# A fitted model's guesses for materials that may not exist (not first-principles results)

compound & symmetry & system & theory & remark & result \\
\hline
orthorhombic Y$_{6}$Ti$_{3}$SnPb$_{2}$O$_{18}$ & Ama2, orthorhombic & - & ML-DFT-r2SCAN & - & static permittivity 30.8 \\
monoclinic Y$_{3}$CoAl$_{3}$ & C2/m, monoclinic & - & ML-DFT-r2SCAN & - & plasma frequency 2.01 eV \\
hexagonal SnS & P6$_{3}$mc, hexagonal & - & ML-HSEsol & without LO-TO splitting & top optical phonon 283 cm⁻¹ \\
orthorhombic CuNi$_{3}$Pt$_{4}$F$_{24}$ & Pmc2$_{1}$, orthorhombic & - & ML-PBEsol+U & - & static permittivity 5.27 \\
monoclinic CaSmSiO$_{4}$F & C2/c, monoclinic & - & ML-DFT-r2SCAN & - & static permittivity 13.8 \\
monoclinic SmEr$_{3}$S$_{6}$ & P2$_{1}$/m, monoclinic & - & ML-DFT-r2SCAN & without LO-TO splitting & top optical phonon 346 cm⁻¹ \\
hexagonal CaCuSn & P$\bar{6}$2m, hexagonal & - & ML-DFT-r2SCAN & without LO-TO splitting & top optical phonon 210 cm⁻¹ \\
CeFI$_{2}$ & P6$_{3}$/mmc, no. 194 & - & ML-DFT-HSE06 & - & electronic permittivity 3.98 \\
CaMg2As2 & P-3m1 & C on As's site, in the growth that favours it most & ML-r2SCAN with HSE06 band edges & further charges may be stable & formation energy with Fermi level in mid gap 1.61 eV \\
trigonal CsPa(PO$_{4}$)$_{2}$ & P$\bar{3}$, trigonal & - & ML-r2SCAN0 & - & electronic permittivity 2.54 \\
monoclinic Ca$_{5}$MgTe$_{6}$ & C2/m, monoclinic & substitutional Yb on the Ca site & ML-r2SCAN+rVV10 with HSE06 band edges & further charges may be stable & transition level above valence band (+1/0) 0.24 eV \\
monoclinic BaCa(CN$_{2}$)Cl$_{2}$ & Cm, monoclinic & - & ML-DFT-r2SCAN & - & predicted band gap 4.73 eV \\